Compound	Symmetry	Theory	Result
Pt9PdTa2	P4/mmm, #123	ML-r2SCAN	least unscreened plasma energy over polarisations 2.47 eV
Tl2NaKAs4O14	P21, #4	ML-r²SCAN shifted to the HSE06 gap	birefringence at 589 nm 0.032
Au2SbGa2	C2/m, #12	ML-r2SCAN	elastic constant (C12) 66 GPa
Sc5Ag2Pt	I4/mmm, #139	ML-r2SCAN	interband ε2 (1.25 eV) 25.5